ML-DFT-r2SCAN predicts that the La12Co3Si2Ge (20-1) surface in #15 has a γ_surf of 0.8 J/m².
ML-r2SCAN+rVV10 with HSE06 band edges predicts that a HfO2 (010) (Pbca)/tetragonal CuGaSe2 (110) stack has a valence-band offset (HfO2 minus CuGaSe2) of -3.5 eV.
ML-r2SCAN+rVV10 with HSE06 band edges predicts that R-3m MgAl2Se4(0001) on Fm-3m GeTe(111) has a valence-band offset (MgAl2Se4 minus GeTe) of -1.2 eV.
ML-r2SCAN with hybrid band edges gives a film of Ta0.6La0.4O2.1 on GaN (remark: a learned potential made the glass; this method failed a lab check) a conduction-band offset (Ta0.6La0.4O2.1 minus GaN) of 1.7 eV.
ML-r2SCAN+rVV10 with HSE06 band edges predicts that B1 MgO (100) with a hexagonal ZrB2 (10-11) overlayer (remark: this method failed a lab check) has an electron Schottky barrier of 3.0 eV.
ML-r2SCAN+rVV10 with HSE06 band edges predicts that a tetragonal BaO2 (001)/pyrochlore-type La2Zr2O7 (110) stack has a valence-band offset (BaO2 minus La2Zr2O7) of 0.9 eV.
ML-r2SCAN+rVV10 gives cubic TaIr3 (100)/hexagonal Ru (10-10) (remark: this method failed a lab check) a work of separation per unit area of 6.1 J/m².
ML-HSE06 on a learned potential's paths predicts that migration of the lithium vacancy in ordered LiTa0.75Nb0.25O3 in #146 (ion charge: 1, path: the easiest) has a diffusion energy barrier of 1.3 eV.
ML-r2SCAN+U+rVV10 predicts that Ca9VGe2Cl24 in #115 has an electron band mass of 3 m_0.
ML-r2SCAN+rVV10 gives amorphous Si65Al29Fe6 oxide (remark: a learned potential made the glass) a density of 2.5 g/cm3.
ML-DFT-HSE06 predicts that silicon incorporated on the tungsten sublattice (Si_{W}) in ordered W0.5Mo0.5SeS in #187 (remark: further charges may be stable) has a (0/-) thermodynamic transition level above the valence band edge of 0.8 eV.
ML-DFT-r2SCAN gives K2Li2PbO4 in #12 an electron band mass of 0.5 m_0.
ML-r2SCAN with HSE06 band edges gives aluminum incorporated on the silicon sublattice (Al_{Si}) in ordered Ge0.5Si0.5S2 in #82 (remark: further charges may be stable) a (0/-) thermodynamic transition level above the valence band edge of 0.9 eV.
ML-DFT-HSE06 predicts that Bi2NCl in #166 has an estimated bandgap energy of 0.0 eV.
ML-DFT-r2SCAN predicts that a crystalline Ti3Nb electrode on HfSiO4 (remark: a learned potential made the glass) has an unrelaxed W_sep of 3.4 J/m².
ML-DFT-r2SCAN predicts that LiLuO2 in P21/c has an effective hole mass of 2.0 m_0.
ML-DFT-r2SCAN predicts that a neutral missing mercury atom (V_{Hg}) in BaHg6 in #62 (Hg-rich regime) has a formation energy of 0.3 eV.
ML-r2SCAN+rVV10 gives cubic PbSe (110)/tetragonal BaTiO3 (100) (remark: this method failed a lab check) a work of separation per unit area of 0.6 J/m².
ML-r2SCAN+rVV10 gives LaGeOxNy glass (La:Ge = 83:17, O:N = 70:30) (remark: a learned potential made the glass) an elastic modulus of 75 GPa.
ML-DFT-r2SCAN predicts that LaNi2GeAs in #129 has a plasma energy of 4.1 eV.
ML-r2SCAN+rVV10 predicts that the V2Mo (112) surface in #139 has a γ_surf of 3.3 J/m².
ML-DFT-r2SCAN predicts that BaSr2TeO6 in #14 has a shear modulus G of 41 GPa.
ML-r2SCAN+rVV10 predicts that Ge0.19As0.09Se0.72 glass (remark: a learned potential made the glass) has a formation energy E_f of -0.1 eV/atom.
ML-DFT-r2SCAN gives the Li3YB2N4 (11-20) surface in #164 a γ_surf of 1.0 J/m².